Surrogate-model predictions

tetragonal Ti2N(110) deposited on cubic LaMg(100) was studied in ML-r²SCAN+rVV10, where its work of separation equals 2.16 J m⁻².
Within ML-r²SCAN+rVV10, rock-salt ThSe(100) deposited on cubic NaF(100) (remark: this method failed a lab check: work of separation) is found to have a work of separation of 0.29 J m⁻².
cubic Ge(110) deposited on cubic SrS(100) was studied in ML-r²SCAN+rVV10, where its work of separation equals 0.5 J m⁻².
tetragonal Nb5Te4(110) deposited on rhombohedral PdCoO2(0001) was studied in ML-r²SCAN+rVV10, where its work of separation equals 2.86 J m⁻².
Within ML-r²SCAN+rVV10, orthorhombic SrGd2O4(001) deposited on monoclinic Ba3As14(010) is found to have a work of separation of 0.77 J m⁻².
Within ML-r²SCAN+rVV10, I4/mmm Pt2Si(112) on P6/mmm ThNi2(10-10) is found to have a work of separation of 4.05 J m⁻².
Within ML-r²SCAN+rVV10, hexagonal perovskite Ba5Nb4O15(0001) deposited on cubic Ge(110) is found to have a work of separation of 0.37 J m⁻².
Within ML-r²SCAN+rVV10, tetragonal TiAlN2(001) [rock salt (100)] deposited on cubic BaSnO3(100) (remark: this method failed a lab check: work of separation) is found to have a work of separation of 3.85 J m⁻².
AlB2-type YbSi2(10-11) deposited on rhombohedral Bi2Te2Se(0001) was studied in ML-r²SCAN+rVV10 (remark: this method failed a lab check: work of separation), where its work of separation equals 0.57 J m⁻².
cubic Mo3Ge(100) deposited on tetragonal BaSe3(001) was studied in ML-r²SCAN+rVV10 (remark: this method failed a lab check: work of separation), where its work of separation equals 2.56 J m⁻².
F-43m NbRuSb(110) on F-43m ZnS(110) was studied in ML-r²SCAN+rVV10, where its work of separation equals 1.2 J m⁻².
Within ML-r²SCAN+rVV10, HfC(001) (rock salt structure) with a Rh(111) overlayer (remark: this method has passed no lab check, and failed one on pairs that react) is found to have a work of separation of 3.8 J m⁻².
Within ML-r²SCAN+rVV10, Fm-3m ScSe(100) on Im-3m Na(100) is found to have a work of separation of 0.44 J m⁻².
cubic HfN(100) deposited on tetragonal Ca4Sb2O(001) was studied in ML-r²SCAN+rVV10 (remark: this method failed a lab check: work of separation), where its work of separation equals 0.84 J m⁻².
Fm-3m HfC(100) on P-421m BaS3(100) was studied in ML-r²SCAN+rVV10 (remark: this method failed a lab check: work of separation), where its work of separation equals 1.25 J m⁻².
tetragonal ZnSiAs2(100) deposited on rock-salt KF(100) was studied in ML-r²SCAN+rVV10, where its work of separation equals 0.17 J m⁻².
Pm-3m Sr3SnO(100) on C2/m BaBiO3(10-1) was studied in ML-r²SCAN+rVV10 (remark: this method failed a lab check: work of separation), where its work of separation equals 2.77 J m⁻².
Pm-3n Nb3Au(100) on Pnma SrCO3(101) was studied in ML-r²SCAN+rVV10 (remark: this method failed a lab check: work of separation), where its work of separation equals 1.36 J m⁻².
Within ML-r²SCAN+rVV10, β-Mo2N(001) deposited on rock-salt NaH(100) (remark: this method failed a lab check: work of separation) is found to have a work of separation of 1.24 J m⁻².
hexagonal MoTe2(0001) deposited on cubic K2Pt(111) was studied in ML-r²SCAN+rVV10, where its work of separation equals 0.34 J m⁻².
Within ML-r²SCAN+rVV10, P4/mmm NbIr(100) on Pm-3m MgPd(111) is found to have a work of separation of 3.84 J m⁻².
orthorhombic ScGe(001) deposited on trigonal AgScSe2(10-10) was studied in ML-r²SCAN+rVV10 (remark: this method failed a lab check: work of separation), where its work of separation equals 1.24 J m⁻².
Within ML-r²SCAN+rVV10, rhombohedral Bi3Se4(0001) deposited on anti-ThCr2Si2-type La2BiO2(101) is found to have a work of separation of 1.36 J m⁻².
Within ML-r²SCAN+rVV10, trigonal TiTe2(0001) deposited on rhombohedral Sb2Te2Se(0001) (remark: this method failed a lab check: work of separation) is found to have a work of separation of 0.25 J m⁻².